ML-DFT (r2SCAN) predicts that the neutral O vacancy in O21Ra5Si8 (C2/c) (O-rich limit) has an unrelaxed E_form of 6.2 eV. ML-DFT (r2SCAN) gives the neutral Mg vacancy in MgO3Rh (Cmcm) (Mg-rich limit) an unrelaxed E_form of 7.0 eV.